Predictions of a model fitted to DFT:

Calculations on C13H12F3N5 (space group P-1, no. 2) with ML-r2SCAN+rVV10 (remark: without LO-TO splitting) yield a highest zone-center phonon of 3244 cm⁻¹.

With ML-HSE06 hybrid DFT, we obtain for ferric niobate (space group P-421m, no. 113) an electronic permittivity of 5.81.

Calculations on cobalt on the arsenic site (Co_As) in As4 Be1 Ge2 Zn1 (space group I-4, no. 82) with ML-HSE06 hybrid DFT (remark: further charges may be stable) yield a transition level above valence band (0/-1) of 0.32 eV.

Calculations on Al24 La5 N38 Sc7 Y2 (space group Cmm2, no. 35) with ML-r2SCAN meta-GGA yield a mean linear thermal expansion at 300 K of 4.8 ppm/K.

Calculations on Hf0.69La0.31O1.365N0.32 glass with ML-r2SCAN meta-GGA (remark: a learned potential made the glass) yield a static dielectric constant of 22.8.

With ML-r2SCAN+rVV10, we obtain for CoAl (110) bonded to MgCO3 (10−14) (remark: this method failed a lab check) a work of separation of 0.44 J/m².

Calculations on Be2 N2 Sr1 (space group I4/mcm, no. 140) with ML-HSE06 hybrid DFT yield an electronic permittivity of 4.41.

Calculations on Zn vacancy in Zn3BeTe4 (space group P-43m) with ML-HSE06 hybrid DFT (remark: further charges may be stable) yield a transition level above valence band (0/-1) of 0.27 eV.

Calculations on the single-layer WSSe (Se side down)/HfTe2 interface with ML-r2SCAN+rVV10 with HSE06 band edges (remark: this method failed a lab check) yield an electron barrier of 1.53 eV.

Calculations on Ga1 Na1 S18 Sr3 Te13 Zn2 (space group Pmn21, no. 31) with ML-r2SCAN meta-GGA yield an electronic permittivity by r2SCAN of 8.0.

With ML-r2SCAN meta-GGA, we obtain for Mg3ZnTcTeH4N6 (space group P21) (remark: without LO-TO splitting) a highest zone-center phonon of 3424 cm⁻¹.

With ML-HSE06 hybrid DFT, we obtain for Be1 H7 K1 Os1 (space group P4122, no. 91) an electronic permittivity of 3.14.

Calculations on amorphous Ta24Se55Te21 with an ML model of a learned potential yield a density of 5.29 g/cm³.

With ML-r2SCAN and r2SCAN+rVV10, we obtain for Ba3 In4 O24 Sr1 W4 Y4 (space group P-1, no. 2) a static dielectric constant of 34.4.

With ML-r2SCAN+rVV10, we obtain for the (100) surface of Y6Th2C (space group Fm-3m) a surface energy of 1.06 J/m².

With ML-HSE06 hybrid DFT, we obtain for TeSeO5 (space group P2) an electronic permittivity of 3.93.